# Output of a DFT surrogate for possibly hypothetical materials (not calculations)

## D8m W5Si3
ML-r²SCAN results
electron-phonon resistivity at 300 K: 50 μΩ-cm

## Ni8Mn7V(BO3)16 in R-3
ML-r2SCAN+U results
estimated bandgap energy: 0.89 eV